{"formula": "orthorhombic Y₁₀BiSb₆Te", "sg": "Cmm2", "xc": "ML-r2SCAN", "bulk modulus K [GPa]": 65}